Estimated by a model fitted to DFT

| Crystal | Method | W_sep [J/m2] |
|---|---|---|
| P6/mmm LaZn5(0001) on I-42m V3S(101) | ML-estimated r²SCAN+rVV10 | 2.9 |